Surrogate-model predictions

Pm-3m ThTe(110) on I-42d AgInSe2(101)
functional: ML-predicted r²SCAN+rVV10
remark: this method failed a lab check: work of separation
W$_{sep}$: 1.42 J m⁻²

Ga(010)/B-ended AlB$_2$(0001) interface
functional: ML-predicted r²SCAN+rVV10
remark: this method has passed no lab check, and failed one on pairs that react
W$_{sep}$: 2.05 J m⁻²

P6/mmm NbAu2(11-20) on Fm-3m YH2(111)
functional: ML-predicted r²SCAN+rVV10
W$_{sep}$: 2.49 J m⁻²

Pb(111)/KBr(110) interface
functional: ML-predicted r²SCAN+rVV10
remark: this method failed a lab check: a work of adhesion's change between two substrates
W$_{sep}$: 0.3 J m⁻²

hexagonal FeSn(10$\bar{1}$0) on orthorhombic IrSi(011)
functional: ML-predicted r²SCAN+rVV10
W$_{sep}$: 2.61 J m⁻²

Pm-3n Mo3Ge(100) on P213 PtAl(111)
functional: ML-predicted r²SCAN+rVV10
W$_{sep}$: 4.04 J m⁻²

hexagonal VB$_2$(10$\bar{1}$2) on fcc Au(110)
functional: ML-predicted r²SCAN+rVV10
W$_{sep}$: 3.17 J m⁻²

fcc Cu(100) on cubic BeS(100)
functional: ML-predicted r²SCAN+rVV10
remark: this method failed a lab check: work of separation
W$_{sep}$: 1.42 J m⁻²

Pmmn CuTe(001) on Fm-3m HoAs(100)
functional: ML-predicted r²SCAN+rVV10
W$_{sep}$: 0.52 J m⁻²

tetragonal Ga$_2$AsP(100) [zincblende (110)] on orthorhombic Sr$_3$Sn$_2$O$_7$(100)
functional: ML-predicted r²SCAN+rVV10
W$_{sep}$: 0.6 J m⁻²

cubic BaF$_2$(111) on cubic ZnS(111)A
functional: ML-predicted r²SCAN+rVV10
W$_{sep}$: 0.54 J m⁻²

La(111)/TaN-ended tungsten carbide-type TaN(10$\bar{1}$1) interface
functional: ML-predicted r²SCAN+rVV10
remark: this method has passed no lab check, and failed one on pairs that react
W$_{sep}$: 3.2 J m⁻²